Surrogate-model predictions for materials that may not exist (not simulated directly):

Calculations on hexagonal TaCoRh [P63/mmc] with ML-r²SCAN yield a ħω_p of 3.00 eV. With ML-r²SCAN, we obtain for trigonal Sr6Ir2Au [P-31m] an estimated VBM–CBM gap of 0.00 eV. With ML-r²SCAN+rVV10 with HSE06 band edges, we obtain for monolayer HfSe2 on TiS2 (remark: this method failed a lab check) a ΦBn of 1.03 eV. With ML-r²SCAN+rVV10 with HSE06 band edges, we obtain for the ZrO2 (110) (polar orthorhombic hafnia type)–Cu (111) interface a ΦBn of 2.25 eV. Calculations on an Al0.8125In0.1875P/Zn0.5Hg0.5S heterostructure on GaAs(001) with ML-HSE06 with spin–orbit coupling (remark: this method failed a lab check) yield a band offset CBM(Hg0.5Zn0.5S) − CBM(In0.1875Al0.8125P) of -0.75 eV. Calculations on Al and N on each other's sites in AlMo2N5 [P-4n2] (charge: 0) with ML-r²SCAN yield a site-exchange energy for two neighboring atoms of 6.02 eV. With ML-r²SCAN+rVV10, we obtain for a-Sn-Si-Ge-O (cation ratio Sn:Si:Ge = 65:20:15) (remark: a learned potential made the glass) a mass density ρm of 5.33 g/cm3. Calculations on C and Cr on each other's sites in CrMnAlC [P-3m1] (charge: 0) with ML-r²SCAN yield a site-exchange energy for two neighboring atoms of 5.77 eV. With ML-r²SCAN+rVV10 with HSE06 band edges, we obtain for Fm-3m LiBr(110) on I41/a SrZnF4(001) a band offset VBM(LiBr) − VBM(SrZnF4) of 3.15 eV. Calculations on As on Se's site in Cd4Te3Se [Pmm2] with an ML model of the study of a defect (r²SCAN+rVV10, against HSE06's band edges) (remark: further charges may be stable) yield a defect formation energy at mid-gap under the most favorable growth conditions of 0.52 eV. With ML-r²SCAN, we obtain for tetragonal lithium aluminum disulfide [I-42d] an orientation-averaged linear expansion coefficient α(300 K) of 9.2 ×10⁻⁶ K⁻¹. With ML-r²SCAN, we obtain for a neutral nitrogen-site vacancy (V_{N}) in cubic Ti4SC2N [P-43m] (N-rich) an E_f of 3.18 eV. With ML-r²SCAN, we obtain for the (107) surface of Nd3Cu4Ge4 [Immm] an Ead of O using r²SCAN of -1.43 eV. With ML-HSE06 with spin–orbit coupling, we obtain for a GaP0.125As0.875/In0.125Ga0.875As0.875P0.125 heterostructure on In0.0625Ga0.9375As(001) (remark: this method failed a lab check) a band offset VBM(GaAs0.875P0.125) − VBM(In0.125Ga0.875As0.875P0.125) of 0.01 eV. Calculations on bilayer ThNBr with ML-r²SCAN+rVV10 (remark: this method failed a lab check) yield a W_sep of 0.368 J/m². Calculations on orthorhombic ThMnIn (210) [Pnma] with ML-RPBE yield a NH2 adsorption energy using the revised PBE functional of Hammer, Hansen and Nørskov of -0.92 eV.